Estimated by a model fitted to DFT

Q: What does ML-HSE06 hybrid DFT give for Y on Si's site next to a vacancy of Si in alpha-quartz SiO2 (space group P3221) (remark: shallow levels aren't counted)?
A: The (3-/5-) defect level above the top of the valence band is 6.34 eV.

Task: estimate the surrogate HSE06 hybrid DFT result for a F interstitial defect paired with Pd substituting for Si (F_i–Pd_Si) in 4H-carborundum (remark: shallow levels aren't counted).
Answer: (+/0) defect level above the top of the valence band 0.67 eV

Q: What does ML-estimated HSE06 hybrid DFT give for F substituting for N paired with C substituting for B (F_N–C_B) in c-boron nitride (remark: shallow levels aren't counted)?
A: The (2+/+) defect level above the top of the valence band is 2.02 eV.

Task: estimate the estimated HSE06 hybrid DFT result for a missing Hf atom paired with Se substituting for O (v_Hf–Se_O) in monoclinic hafnium(IV) oxide (space group P2_1/c) (remark: shallow levels aren't counted).
Answer: (4+/2+) defect level above the top of the valence band 1.49 eV

Q: What does ML-HSE06 hybrid DFT give for a C interstitial defect paired with Ca substituting for La (C_i–Ca_La) in rhombohedral lanthanum aluminium oxide (space group R-3c) (remark: shallow levels aren't counted)?
A: The (0/-) defect level above the top of the valence band is 3.28 eV.

Task: estimate the ML-HSE06 hybrid DFT result for Ta substituting for Ga paired with Be substituting for Ga (Ta_Ga–Be_Ga) in wurtzite gallium mononitride (space group P6_3mc) (remark: shallow levels aren't counted).
Answer: (+/0) defect level above the top of the valence band 2.97 eV

Task: estimate the estimated HSE06 hybrid DFT result for In substituting for Al paired with Ge substituting for Al (In_Al–Ge_Al) in corundum (aluminum(III) oxide) (remark: shallow levels aren't counted).
Answer: (+/-) defect level above the top of the valence band 5.55 eV

Task: estimate the ML-estimated HSE06 hybrid DFT result for a Be interstitial defect paired with Sr substituting for Ga (Be_i–Sr_Ga) in β-gallium sesquioxide (space group C2/m) (remark: shallow levels aren't counted).
Answer: (2+/+) defect level above the top of the valence band 0.29 eV

Q: What does ML-estimated HSE06 hybrid DFT give for a Fe-vacancy complex (v_C–Fe_C) in diamond (carbon) (remark: shallow levels aren't counted)?
A: The (+/0) defect level above the top of the valence band is 1.11 eV.

Q: What does ML-predicted HSE06 hybrid DFT give for P on Al's site next to interstitial Fe in wurtzite AlN (space group P63mc) (remark: shallow levels aren't counted)?
A: The (2+/0) defect level above the top of the valence band is 3.5 eV.

Task: estimate the surrogate HSE06 hybrid DFT result for a vanadium interstitial defect paired with La substituting for In in CuAu-type InGaAs2 (compositionally ordered alloy) (remark: shallow levels aren't counted).
Answer: (2+/+) defect level above the top of the valence band 0.31 eV

Q: What does surrogate HSE06 hybrid DFT give for Ga substituting for Al paired with Cl substituting for As (Ga_Al–Cl_As) in zinc-blende aluminium arsenide (remark: shallow levels aren't counted)?
A: The (2+/+) defect level above the top of the valence band is 1.27 eV.

Q: What does ML-predicted HSE06 hybrid DFT give for a Mn interstitial defect paired with As substituting for Zr (Mn_i–As_Zr) in monoclinic zirconium(IV) oxide (remark: shallow levels aren't counted)?
A: The (0/-) defect level above the top of the valence band is 3.93 eV.